Machine-learning estimates, not calculations

estimated HSE06 predicts that C-site Au with an adjacent C vacancy in charge state -1 in SiC (4H) has a hopping barrier for long-range diffusion of 4.58 eV.